At the ML-r²SCAN level, Sc$_{2}$YSrSi$_{2}$S$_{2}$ (Pmmn) shows a predicted E$_{g}$ of 0.00 eV.
At the ML-HSE06 + SOC level, Cd0.25Zn0.75S0.9375Se0.0625/In0.9375Al0.0625As0.4375P0.5625 on InP(001) (remark: this method failed a lab check) shows a ΔE$_{v}$ (Cd$_{0.25}$Zn$_{0.75}$S$_{0.9375}$Se$_{0.0625}$ relative to In$_{0.9375}$Al$_{0.0625}$As$_{0.4375}$P$_{0.5625}$) of -0.84 eV.
At the ML-r²SCAN level, LiBaSi$_{2}$P$_{3}$ (P2$_{1}$/m) shows a G of 27.1 GPa.
According to ML-r²SCAN, Bi$_{2}$Mg$_{3}$Se$_{8}$S (Pa$\bar{3}$) (remark: without LO-TO splitting) has a highest Γ-point phonon frequency of 300 cm^-1.